# Neural-network predictions for real and hypothetical materials

compound & symmetry & theory & formation energy from the elements [eV atom⁻¹] \\
\hline
monoclinic KBiO2 & P21/m & ML-HSE06 & -1.31 \\